Machine-learning estimates, not calculations

Within surrogate r²SCAN+rVV10, P6₃/mmc Ti₂InN (0001)/P6₃/mmc V₂GaC (0001) is found to have a work of separation of 5.87 J/m².
Within surrogate r²SCAN+rVV10, Pm-3m BaMoO₃ (111)/I4/mcm titanium diantimonide (110) is found to have a work of separation of 2.37 J/m².
Within surrogate r²SCAN+rVV10, R-3 ZnPdF₆ (0001)/R-3 nickel titanate (0001) is found to have a work of separation of 2.25 J/m².
Within surrogate r²SCAN+rVV10, P-3m1 titanium diselenide (0001)/I-42d magnesium silicon arsenide (001) (remark: this method failed a lab check: work of separation) is found to have a work of separation of 0.46 J/m².
Within surrogate r²SCAN+rVV10, R-3c LaCuO₃ (10-14)/C2/m Pt₃Si (10-1) is found to have a work of separation of 2.58 J/m².
Within surrogate r²SCAN+rVV10, Fm-3m Au(100) on P4/mmm MnPd(110) is found to have a work of separation of 3.02 J/m².
Pm-3m ZrIr3(111) on Pcca BiGaO3(010) was studied in surrogate r²SCAN+rVV10 (remark: this method failed a lab check: work of separation), where its work of separation equals 1.18 J/m².
Ba(110) on In2O3(110) (bixbyite structure) was studied in surrogate r²SCAN+rVV10 (remark: this method failed a lab check: a work of adhesion's change between two substrates), where its work of separation equals 2.45 J/m².
Within surrogate r²SCAN+rVV10, P-4m2 CdZnTe₂ (100) [zincblende (110)]/F-43m indium antimonide (110) is found to have a work of separation of 0.9 J/m².
Within surrogate r²SCAN+rVV10, I4/mcm copper dialuminide (211)/P6₃/mmc beryllium (10-10) is found to have a work of separation of 2.62 J/m².
P6₃/mmc Ta₄AlC₃ (0001)/Pm-3m NdCd (111) was studied in surrogate r²SCAN+rVV10, where its work of separation equals 3.14 J/m².
Pmmn CuTe(001) on P-1 In4Sn3O12(001) was studied in surrogate r²SCAN+rVV10 (remark: this method failed a lab check: work of separation), where its work of separation equals 0.36 J/m².